Machine-learning estimates for materials that may not exist (not first-principles results):

Calculations on BaKO6PoSc (#166) with ML-hybrid DFT (HSE06) yield an electronic polarizability of 17.3 Å³ per formula unit.
Calculations on CuPt2Ta (#139) with ML-DFT (r2SCAN) yield a saturation magnetic polarisation J_s of 0.053 T.
With ML-DFT (r2SCAN), we obtain for CrO8Pt3 (#186) a density ρ of 9.2 g/cm^3.
With ML-r2SCAN+rVV10, we obtain for CsYHgSe3 (Cmcm) a vibrational free energy at 100 K of 10.3 meV per atom.
Calculations on Ir2Pt5Rh2 (#69) with ML-DFT (r2SCAN) yield a cohesive energy E_c including the spin-orbit interaction of 5.44 eV atom⁻¹.
With ML-DFT (r2SCAN), we obtain for HfK2O6Te (#148) (at a temperature of 300 K) a frequency below which phonons contribute 50% of κ_L of 77.2 cm-1.
With ML-r2SCAN + spin-orbit coupling, we obtain for SbAsSe4 (P21/c) a SOC-induced valence-band spin splitting of 0.00 meV.
With ML-hybrid DFT (HSE06), we obtain for InRb2Te4Tl (#121) a bandgap calculated with spin–orbit coupling (SOC) of 1.02 eV.
Calculations on Ba2Fe3Mg3O14Si2 (#113) with ML-hybrid DFT (HSE06) yield a saturation magnetic polarisation J_s of 0.001 T.
Calculations on an InAlN (12.5% In)/AlGaN (37.5% Al) heterostructure on a (0001) GaN substrate with ML-HSE06 + spin-orbit coupling yield a predicted energy gap of Al0.375Ga0.625N of 3.94 eV.
With ML-DFT (r2SCAN), we obtain for Li3NbO4 (#15) (at a temperature of 300 K) a lattice thermal conductivity along the c axis of 3.37 W/m·K.
With ML-r2SCAN with HSE06's shift, we obtain for a-Al0.58Mg0.25Na0.17O1.2 (remark: a learned potential made the glass; this method failed a lab check) an optical constant n at 633 nm of 1.622.
With ML-r2SCAN+rVV10, we obtain for Sn2Sb4Se5O5 (P4/nmm) a density ρ of 6.29 g/cm^3.
With ML-DFT (r2SCAN), we obtain for B36CSb3Si9 (#160) an E_g (r2SCAN, no SOC) of 1.34 eV.
With ML-r2SCAN+rVV10, we obtain for As2CaZn (#63) a dip position in the reflection spectrum of 553 nm.
With ML-DFT (r2SCAN), we obtain for MoTa7 (#47) a 450 nm reflectance of 47.5 %.